ML-r2SCANh gives CdSe (cadmium selenide) [F-43m, cubic] a static dielectric constant of 10.
ML-PBE0 predicts that MgSc2ZnO5 (magnesium scandium zinc oxide) [Cmc2_1, orthorhombic] has a static dielectric constant of 18.
ML-r2SCAN and r2SCAN+rVV10 predicts that K2Sn2S3 (potassium tin sulfide) [I2_13, cubic] has a static dielectric constant of 10.
ML-r2SCANh gives CaZrO2 [Fmmm] a static dielectric constant of 17.
ML-DFT (r2SCAN) gives ZrOTe [P2_13, cubic] a static dielectric constant of 22.
ML-DFT (r2SCAN) predicts that K3AsO4 [P6_3/mmc, hexagonal] has a static dielectric constant of 7.
ML-DFT (r2SCAN) predicts that Hf3MnIn3F17 [P21/c] has a static dielectric constant of 15.
ML-r2SCAN+U and HSE06 gives Al9CrO12(NO3)2 [P1, triclinic] a static dielectric constant of 8.
ML-DFT (r2SCAN) gives CsPbIO6 [P6_322, hexagonal] a static dielectric constant of 8.
ML-DFT (r2SCAN) predicts that Ca3MgSi2O8 [P2_1/c, monoclinic] has a static dielectric constant of 14.
ML-r2SCAN+U, with HSE06's ε∞ gives NaCuTa2O6 (sodium copper tantalum oxide) [Cm, monoclinic] a static dielectric constant of 56.
ML-r2SCAN and r2SCAN+rVV10 gives KSe (potassium selenide) [Cmcm, orthorhombic] a static dielectric constant of 6.3.
ML-DFT (r2SCAN) predicts that KClO3 [R3m, rhombohedral] has a static dielectric constant of 5.4.
ML-r2SCANh gives BaYCuTeSe2 [Cmcm, orthorhombic] a static dielectric constant of 14.
ML-DFT (r2SCAN) predicts that PrY3Mg3Se3O6 [P2_1/m, monoclinic] has a static dielectric constant of 17.
ML-r2SCAN and HSE06 gives LiCdScF6 (lithium cadmium scandium fluoride) [P-31c, trigonal] a static dielectric constant of 8.